Au<sub>6</sub>Zn<sub>2</sub>Ga (C2/m, #12) / ML-DFT (r2SCAN) / G: 19.2 GPa
FrBeAlF<sub>6</sub> (Pnma, #62) / ML-DFT (r2SCAN) / bulk modulus B: 42.0 GPa
Li in an hcp Co matrix (T = 600 K) / ML-DFT (r2SCAN) / ΔG<sub>seg</sub> at grain boundaries: -0.20 eV
Cs2SiTe4 (P21/c) / ML-HSEsol / heat of formation: -0.71 eV atom⁻¹
Bi<sub>2</sub>BaBr<sub>2</sub> (R-3m, #166) / ML-HSE06+D3 / estimated bandgap: 0.52 eV
ordered Ba<sub>0.5</sub>Sr<sub>4</sub>Ca<sub>0.5</sub>Si<sub>2</sub>Se<sub>4</sub> (P2<sub>1</sub>/m, #11) / ML-DFT (r2SCAN) / heat of formation: -1.80 eV atom⁻¹
Fm-3m LiCl(100) on I41/amd YPO4(100) / ML-r2SCAN+rVV10 with HSE06 band edges / valence-band offset (LiCl minus YPO<sub>4</sub>): 0.72 eV
amorphous Si1O1.45N0.36 on InGaP2 / ML-r2SCAN with hybrid band edges (remark: a learned potential made the glass; this method failed a lab check) / conduction-band offset (Si<sub>1</sub>O<sub>1.45</sub>N<sub>0.36</sub> minus InGaP<sub>2</sub>): 3.54 eV
lanthanum oxyselenide (P-3m1, #164), single O ↔ Se site swap, charge: 0 / ML-DFT (r2SCAN) / close anti-site pair energy: 3.28 eV
CaRu2O5 (P-1), neutral O vacancy, O-rich / ML-DFT (r2SCAN) / defect formation energy: 3.28 eV
amorphous Zn47Ge31Cr17Zr5 oxide / ML-r2SCAN+rVV10 (remark: a learned potential made the glass) / ρ: 4.97 g/cm^3
Lu<sub>7</sub>MnV<sub>8</sub>Sn<sub>3</sub>TeO<sub>36</sub> (P2/m, #10) / ML-r2SCAN+U / estimated bandgap: 0.52 eV
fcc Au (110) covered by tetragonal AgTcO<sub>4</sub> (112) / ML-r2SCAN+rVV10 (remark: this method failed a lab check) / ideal work of separation (W<sub>sep</sub>): 0.90 J/m2
a-K-Si-Na-B-O (cation ratio K:Si:Na:B = 50:40:6:4) / ML-r2SCAN+rVV10 (remark: a learned potential made the glass) / formation energy E<sub>f</sub>: -2.61 eV atom⁻¹
V<sub>3</sub>Be (Pm-3n, #223), neutral Va<sub>V</sub>, vanadium-rich environment / ML-DFT (r2SCAN) / defect formation energy: 2.80 eV
zinc monoselenide (F-43m, #216), Zn<sub>i</sub> migration, ion charge: 2, path: the easiest / ML-HSE06 on a learned potential's paths / migration energy ΔE<sub>m</sub>: 0.58 eV
Zn<sub>2</sub>TiSnN<sub>4</sub> (Pmn2<sub>1</sub>, #31) / ML-hybrid DFT (HSE06) / ε<sub>∞</sub>: 6.16
junction between In<sub>0.3125</sub>Al<sub>0.3125</sub>Ga<sub>0.375</sub>As<sub>0.625</sub>Sb<sub>0.375</sub> and InAs<sub>0.0625</sub>P<sub>0.9375</sub>, (001) orientation, at the in-plane lattice constant of In<sub>0.125</sub>Al<sub>0.875</sub>Sb / ML-HSE06+SOC (remark: this method failed a lab check) / conduction-band offset (InAs<sub>0.0625</sub>P<sub>0.9375</sub> minus In<sub>0.3125</sub>Al<sub>0.3125</sub>Ga<sub>0.375</sub>As<sub>0.625</sub>Sb<sub>0.375</sub>): -0.12 eV
indium metal (Pm-3n, #223), isolated Mo solute atom / ML-DFT (r2SCAN) / solution energy referenced to the solute's elemental chemical potential: 1.94 eV
amorphous La47Ti43Sc10 oxide / ML-r2SCAN+rVV10 (remark: a learned potential made the glass) / Young's modulus of elasticity: 96 GPa
(1112)-oriented Mg<sub>4</sub>Ag<sub>3</sub> surface (I4/mmm, #139) / ML-DFT (r2SCAN) / specific surface energy: 0.96 J/m2
a-Si<sub>36.6</sub>Te<sub>4.5</sub>O<sub>12.4</sub>N<sub>46.5</sub> / ML-r2SCAN+rVV10 (remark: a learned potential made the glass) / formation energy E<sub>f</sub>: -1.28 eV atom⁻¹
a-Al-Mg-Si-O (cation ratio Al:Mg:Si = 45:37:18) / ML-DFT (r2SCAN) (remark: a learned potential made the glass) / static relative permittivity: 8.0
ordered YSc<sub>3</sub>Sb<sub>3.2</sub>As<sub>0.8</sub> (I4/mmm, #139) / ML-r2SCAN+rVV10 / estimated bandgap: 0.00 eV
CsZr<sub>4</sub>C<sub>10</sub> (I4/m, #87) / ML-r2SCAN+rVV10 / heat of formation: -0.32 eV atom⁻¹
(101)-oriented K<sub>2</sub>CoO<sub>4</sub> surface (Pnma, #62) / ML-DFT (r2SCAN) / specific surface energy: 0.30 J/m2
Sr<sub>2</sub>LaScO<sub>5</sub> (C2/m, #12) / ML-r2SCANh (remark: without LO-TO splitting) / highest phonon wavenumber at q = 0 (without LO–TO splitting): 650 cm^-1
BaCaZrO<sub>4</sub> (I-4, #82) / ML-DFT (r2SCAN) / r2SCAN high-frequency relative permittivity: 3.46
SrGa(BO<sub>3</sub>)F<sub>2</sub> (Ibam, #72), O<sub>F</sub> / ML-hybrid DFT (HSE06) (remark: further charges may be stable) / (0/1+) thermodynamic transition level above the valence band edge: 0.96 eV
CuGeAsSe (Pca2<sub>1</sub>, #29), v<sub>Se</sub>, in the growth regime where the defect forms most readily / ML-r2SCAN with HSE06 band edges (remark: further charges may be stable) / defect formation enthalpy with the Fermi energy at midgap: 1.44 eV
rhombohedral Y<sub>6</sub>WO<sub>12</sub> (10-11) covered by hexagonal V<sub>2</sub>AlC (0001) / ML-r2SCAN+rVV10 (remark: this method failed a lab check) / ideal work of separation (W<sub>sep</sub>): 2.31 J/m2
amorphous Ca43Zr24Hf23Mg10 oxide / ML-r2SCAN with HSE06's shift (remark: a learned potential made the glass; this method failed a lab check) / estimated E<sub>g</sub> (Tauc): 5.38 eV